Estimates only: a machine-learned model predicted what each named method would give, and no value below is a calculation or measurement. Some random noise has been added.

The predicted pairing energy (positive if bound) for neutral defects for the Pd–vacancy complex (Pd(i)–Va(Y)) in cubic yttrium oxide, using ML-HSE06, is about 7.5 eV.
The ML-r²SCAN result for the relaxed work of separation (impurity left on the energetically preferred surface) of Pt(001)/Hf-terminated SrHfO₃(010) with 3.0 atoms of Cr per square nanometre between film and substrate (remark: not checked against measurements) is 1.8 J m⁻².
Going by ML-r²SCAN, the separation energy per unit area (after relaxation, impurity kept on the side that minimizes the energy) for Fe(110) bonded to B-terminated TiB₂(0001) with 2/3 ML of Cl in between (remark: not checked against measurements) should be about 0.26 J m⁻².
In the ML-HSE06 description of a complex of a Bi-on-Zn substitution and a Ti-on-Zn substitution in zinc-blende ZnS, the binding energy (positive if they attract) (between neutral defects) is 1.5 eV.
Here the total binding energy (energy released on assembling the neutral cluster from isolated neutral defects) for a monovacancy with one Mg and one P substituted in its first shell in diamond-cubic Ge (Fd-3m) is given by ML-HSE06 as 3.7 eV.
[ML-HSE06] The pairing energy (energy cost of separating the pair) for neutral defects for the complex formed by Si-site Co and Si-site vanadium in zinc-blende SiGe (ordered alloy phase) is about 1.2 eV.
System: the Re–B complex (Re_Ge–B_Ge) in zinc blende SiGe (ordered alloy); functional: ML-HSE06; Eb (isolated defects minus complex) for neutral defects: 0.3 eV.
The predicted pairing energy for neutral pair from neutral constituents (isolated defects minus complex) for the Feᵢ–Niᵢ complex in zinc-blende InP (F-43m), using ML-HSE06, is 0.90 eV.
For an interface holding 1.2e15 S atoms per square centimetre between Sb(0001) and B-terminated ZrB₂(0001) (remark: not checked against measurements), the ML-r²SCAN separation energy per unit area (after relaxation, impurity kept on the side that minimizes the energy) is 0.1 J m⁻².
For a system consisting of a single Al atom replacing Si at the buried interface of PtSn₄-covered Si(110) (remark: an idealized interface), the ML-r²SCAN interfacial segregation energy is -1.4 eV.
The ML-r2SCAN+rVV10 value of the work of separation after relaxation for RuAl(110) on LaAlO₃(101̄4) with B at 13.6 atoms per nm² where the two meet (remark: this method failed a lab check: a work of adhesion's change between two substrates) is about 2.34 J m⁻².
If ML-HSE06 is used for a cluster of three Bi substituted next to a vacancy in Ge after capturing an interstitial Cr atom (remark: all defects neutral), the resulting interstitial-to-cluster binding energy is 1.4 eV.
